crystal	symmetry	method	G-modulus [GPa]
lanthanum gallium germanide (La2GaGe)	P21/m	ML-r2SCAN	38.1